{"compound": "ordered SrIn₀.₂₅Al₀.₇₅", "space_group": "P-6m2", "method": "ML-r²SCAN", "r.m.s. Fermi speed [×10⁵ m/s]": 3.8}
{"compound": "Sc₃Ni₈Co", "space_group": "R3m", "method": "ML-r²SCAN", "r.m.s. Fermi speed [×10⁵ m/s]": 2.1}
{"compound": "Sc₄TaSiS₆", "space_group": "P4/nmm", "method": "ML-r²SCAN+rVV10", "r.m.s. Fermi speed [×10⁵ m/s]": 5.8}
{"compound": "ScAg₂Rh₂", "space_group": "R-3m", "method": "ML-r²SCAN", "r.m.s. Fermi speed [×10⁵ m/s]": 4.9}
{"compound": "Ag4SrPd", "space_group": "C2/m", "method": "ML-r²SCAN", "r.m.s. Fermi speed [×10⁵ m/s]": 8}
{"compound": "Hf10MnFeTe2As2", "space_group": "P-3m1", "method": "ML-r²SCAN", "r.m.s. Fermi speed [×10⁵ m/s]": 2.9}
{"compound": "La₃Ga₅Ni₆SnIr₂Rh₄", "space_group": "I4/mmm", "method": "ML-r²SCAN", "r.m.s. Fermi speed [×10⁵ m/s]": 3.2}
{"compound": "Sc₃Hf₃Au₈", "space_group": "Immm", "method": "ML-r²SCAN", "r.m.s. Fermi speed [×10⁵ m/s]": 3.2}